the GaSb0.875As0.125/Al0.625In0.375As interface, (001) orientation, at the in-plane lattice constant of GaAs was studied in ML-HSE06+SOC (remark: this method failed a lab check), where its VBO (GaAs0.125Sb0.875 − In0.375Al0.625As) equals 1.25 eV.
the AlSb0.0625As0.9375/Ge0.625Si0.375 interface, (001) orientation, at the in-plane lattice constant of Si0.5Ge0.5 was studied in ML-HSE06+SOC (remark: this method failed a lab check), where its VBO (AlAs0.9375Sb0.0625 − Si0.375Ge0.625) equals -0.63 eV.
the GaP0.5625As0.4375/GaP0.6875As0.3125 interface, (001) orientation, at the in-plane lattice constant of GaAs was studied in ML-HSE06+SOC (remark: this method failed a lab check), where its VBO (GaAs0.4375P0.5625 − GaAs0.3125P0.6875) equals 0.02 eV.
the In0.375Ga0.625As0.375Sb0.625/Ga0.1875In0.8125As interface, (001) orientation, at the in-plane lattice constant of GaSb was studied in ML-HSE06+SOC (remark: this method failed a lab check), where its VBO (In0.375Ga0.625As0.375Sb0.625 − In0.8125Ga0.1875As) equals 0.37 eV.